# Values estimated by a neural network

Formula, Symmetry, System, Theory, Percent 4-phonon contribution to τ⁻¹ of heat-carrying phonons
monoclinic CdRa₆Se₂S₅, "C2, No. 5", at 300 K, ML-r²SCAN+rVV10, 8.2
orthorhombic KTaO₃ (potassium tantalum oxide), "Pna2₁, No. 33", at 300 K, ML-r2SCAN, 11.7
Na2Hf3Zn4GeO13, Cm, at 300 K, ML-r2SCAN, 11.5
monoclinic PtSr₃P₂, "P2₁, No. 4", at 300 K, ML-r2SCAN, 6.2
MgNbO(AsO4), P212121, at 300 K, ML-r2SCAN, 17.2
rhombohedral Ti₃Cs₄₅O₂₈, "R3, No. 146", at 300 K, ML-r2SCAN, 10.9
monoclinic MnP₂O₆ (manganese(II) metaphosphate), "C2/c, No. 15", at 300 K, ML-r²SCAN+U, 26.6
orthorhombic BeCa₂GeSiO₇, "Pnma, No. 62", at 300 K, ML-r2SCAN, 4.55
monoclinic ZrSe₂O₈, "C2/m, No. 12", at 300 K, ML-r²SCAN+rVV10, 31.4
monoclinic MnAg₂P₂S₆, "C2/c, No. 15", at 300 K, ML-r²SCAN+rVV10, 23.9
rhombohedral Cu₃HgO₆H₆Cl₂, "R3̄m, No. 166", at 300 K, ML-r2SCAN, 17.8
tetragonal ZnTiO₃ (zinc metatitanate), "I4/m, No. 87", at 300 K, ML-r2SCAN, 12.5
Zr3Pd4Sb4, P-43m, at 300 K, ML-r2SCAN, 3.20
triclinic Ag₂SrGeSeS₃, "P1, No. 1", at 300 K, ML-r²SCAN+rVV10, 20.6
monoclinic HfCs₂O₃, "C2/m, No. 12", at 300 K, ML-r2SCAN, 18.2
orthorhombic Nd₂SrO₄, "Cmcm, No. 63", at 300 K, ML-r2SCAN, 15.3
Ga4SiSb2Se, I-42m, at 300 K, ML-r²SCAN+rVV10, 10.3
SrGeTe2, R-3m, at 300 K, ML-r2SCAN, 21.0
hexagonal PbIr₄AlSc₃S₁₄, "P6₃/mmc, No. 194", at 300 K, ML-r2SCAN, 9.5
trigonal Co₂BaF₆, "P3̄1m, No. 162", at 300 K, ML-r²SCAN+U, 13.8
monoclinic W₂GdRbO₈, "C2/c, No. 15", at 300 K, ML-r2SCAN, 6.1
triclinic Sn₆Rb₃CsS₈, "P1̄, No. 2", at 300 K, ML-r²SCAN+rVV10, 14.7
orthorhombic ordered Ba₀.₅Sr₁.₅Ge, "Pmc2₁, No. 26", at 300 K, ML-r2SCAN, 11.3
BaSr2(CO3)2F2, Cmcm, at 300 K, ML-r2SCAN, 18.7
monoclinic VTiSr₂Te₂O₁₂, "P2₁, No. 4", at 300 K, ML-r2SCAN, 6.7
triclinic Al₂Hg₃CdAg₂S₈, "P1, No. 1", at 300 K, ML-r2SCAN, 36.8
MnGeTe3, P21/c, at 300 K, ML-r²SCAN+rVV10, 10.8
triclinic PdSi₂₉N₄₀, "P1, No. 1", at 300 K, ML-r2SCAN, 2.98
tetragonal Sn₂OsPdNb₂, "I4̄2d, No. 122", at 300 K, ML-r2SCAN, 2.62
RbTbHgTe3, Cmcm, at 300 K, ML-r²SCAN+rVV10, 14.6
tetragonal MnNi₂O₄, "P4₂/ncm, No. 138", at 300 K, ML-r²SCAN+U, 3.01
orthorhombic Al₈CON₆, "Pnma, No. 62", at 300 K, ML-r2SCAN, 2.19